Calculated results with some random noise added

approximate HSE06 run on HfO2 (space group Pca21), vacancy left by a missing O atom paired with the V_Hf defect at nearest-neighbour distance (remark: v_Hf–v_O(-4) may not be converged; v_Hf(-4) may not be converged; v_Hf can rearrange into a lower defect) finished: binding energy (positive if they attract) (v_Hf(-4) + v_O(0) → v_Hf–v_O(-4)) = 0.18 eV